4H-SiC covered by a-Sc₀.₅Y₀.₅O₁.₂₉As₀.₁₄ by ML-r2SCAN with hybrid band edges (remark: a learned potential made the glass; this method failed a lab check) -> electron barrier 0.24 eV
SiGe covered by a-Sr₀.₅Ti₀.₅O₀.₉₁P₀.₃₉ by ML-r2SCAN with hybrid band edges (remark: a learned potential made the glass; this method failed a lab check) -> electron barrier 1.44 eV
amorphous Pr0.6Sn0.4O1.03N0.44 on GaN by ML-r2SCAN with hybrid band edges (remark: a learned potential made the glass; this method failed a lab check; 4f levels left out) -> electron barrier 0.03 eV
4H-SiC covered by a-Nb₀.₈Y₀.₂O₂.₃ by ML-r2SCAN with hybrid band edges (remark: a learned potential made the glass; this method failed a lab check) -> electron barrier -0.22 eV
1L-MoS₂ covered by a-Ta₀.₆Si₀.₄O₂.₃ by ML-r2SCAN with hybrid band edges (remark: a learned potential made the glass; this method failed a lab check) -> electron barrier 1.33 eV
amorphous Nb0.6P0.4O2.5 on GaN by ML-r2SCAN with hybrid band edges (remark: a learned potential made the glass; this method failed a lab check) -> electron barrier 1.25 eV
Si covered by a-Nd₂O₃ by ML-r2SCAN with hybrid band edges (remark: a learned potential made the glass; this method failed a lab check; 4f levels left out) -> electron barrier 1.56 eV
Ge covered by a-Nb₀.₈Ti₀.₂O₂.₀₆N₀.₂₃ by ML-r2SCAN with hybrid band edges (remark: a learned potential made the glass; this method failed a lab check) -> electron barrier 0.92 eV
GaN covered by a-Al₀.₅Dy₀.₅O₁.₂₉N₀.₁₄ by ML-r2SCAN with hybrid band edges (remark: a learned potential made the glass; this method failed a lab check; 4f levels left out) -> electron barrier 1.76 eV
amorphous HfO2 on GaSb by ML-r2SCAN with hybrid band edges (remark: a learned potential made the glass; this method failed a lab check) -> electron barrier 2.31 eV
GaN covered by a-Si₀.₇Al₀.₃O₁.₈₅ by ML-r2SCAN with hybrid band edges (remark: a learned potential made the glass; this method failed a lab check) -> electron barrier 3.93 eV
Ge covered by a-PTaO₅ by ML-r2SCAN with hybrid band edges (remark: a learned potential made the glass; this method failed a lab check) -> electron barrier 2.06 eV
amorphous Ti0.7Nb0.3O2.15 on SiGe3 by ML-r2SCAN with hybrid band edges (remark: a learned potential made the glass; this method failed a lab check) -> electron barrier 0.72 eV
SiGe covered by a-AlTaO₄ by ML-r2SCAN with hybrid band edges (remark: a learned potential made the glass; this method failed a lab check) -> electron barrier 1.39 eV
amorphous Zr0.8Dy0.2O1.9 on 4H-SiC by ML-r2SCAN with hybrid band edges (remark: a learned potential made the glass; this method failed a lab check; 4f levels left out) -> electron barrier 0.29 eV
GaAs covered by a-GeO₂ by ML-r2SCAN with hybrid band edges (remark: a learned potential made the glass; this method failed a lab check) -> electron barrier 0.90 eV
amorphous Ga0.6Ta0.4O1.9 on monolayer WS2 by ML-r2SCAN with hybrid band edges (remark: a learned potential made the glass; this method failed a lab check) -> electron barrier 0.85 eV
GaN covered by a-Sm₀.₈Sc₀.₂O₁.₅ by ML-r2SCAN with hybrid band edges (remark: a learned potential made the glass; this method failed a lab check; 4f levels left out) -> electron barrier 1.33 eV
amorphous Ni0.9Ta0.1O0.7N0.3 on GaN by ML-r2SCAN with hybrid band edges (remark: a learned potential made the glass; this method failed a lab check) -> electron barrier 0.79 eV
InSb covered by a-B₂O₃ by ML-r2SCAN with hybrid band edges (remark: a learned potential made the glass; this method failed a lab check) -> electron barrier 5.11 eV
Si covered by a-Er₀.₅Si₀.₅O₁.₂₇N₀.₃₂ by ML-r2SCAN with hybrid band edges (remark: a learned potential made the glass; this method failed a lab check; 4f levels left out) -> electron barrier 1.91 eV
amorphous Ti0.8Zr0.2O2 on GaN by ML-r2SCAN with hybrid band edges (remark: a learned potential made the glass; this method failed a lab check) -> electron barrier 0.67 eV
GaN covered by a-P₀.₈Ga₀.₂O₂.₃ by ML-r2SCAN with hybrid band edges (remark: a learned potential made the glass; this method failed a lab check) -> electron barrier 4.30 eV
amorphous La0.8Si0.2O1.6 on 4H-SiC by ML-r2SCAN with hybrid band edges (remark: a learned potential made the glass; this method failed a lab check) -> electron barrier 0.94 eV
1L-WSe₂ covered by a-Lu₀.₈Hf₀.₂O₁.₃₇N₀.₁₅ by ML-r2SCAN with hybrid band edges (remark: a learned potential made the glass; this method failed a lab check) -> electron barrier 2.41 eV
GaN covered by a-Ga₂Ru₂O₇ by ML-r2SCAN with hybrid band edges (remark: a learned potential made the glass; this method failed a lab check) -> electron barrier 0.62 eV
1L-WSe₂ covered by a-Hf₀.₆Ta₀.₄O₂.₂ by ML-r2SCAN with hybrid band edges (remark: a learned potential made the glass; this method failed a lab check) -> electron barrier 0.88 eV
4H-SiC covered by a-Zr₀.₆Si₀.₄S₂ by ML-r2SCAN with hybrid band edges (remark: a learned potential made the glass; this method failed a lab check) -> electron barrier 0.54 eV
amorphous Zr2Sc2O7 on GaN by ML-r2SCAN with hybrid band edges (remark: a learned potential made the glass; this method failed a lab check) -> electron barrier 1.51 eV
1L-MoS₂ covered by a-LaO₀.₉₁N₀.₃₉ by ML-r2SCAN with hybrid band edges (remark: a learned potential made the glass; this method failed a lab check) -> electron barrier 2.22 eV
GaAs covered by a-Sc₀.₇Al₀.₃O₀.₉₁N₀.₃₉ by ML-r2SCAN with hybrid band edges (remark: a learned potential made the glass; this method failed a lab check) -> electron barrier 1.63 eV
amorphous Nb0.5Ru0.5O1.37N0.59 on GaN by ML-r2SCAN with hybrid band edges (remark: a learned potential made the glass; this method failed a lab check) -> electron barrier 0.20 eV